amorphous HfO2-TiO2-Y2O3-SiO2 (molar ratio 51.6:33:9.9:5.5)
functional: ML-r2SCAN+rVV10
remark: a learned potential made the glass
formation energy: -3.61 eV/atom

Cu2YLiN2 (space group P-3m1), (0001) slab
functional: ML-r2SCAN
work function φ: 2.64 eV